ML estimates for real and hypothetical materials (not simulated directly).

formula  case  functional  remark  trap level E$_t$ − E$_v$ (+/0) [eV]
orthorhombic O$_{12}$Sc$_2$W$_3$  substitutional manganese on the scandium site  ML-hybrid DFT (HSE06)  further charges may be stable  1.40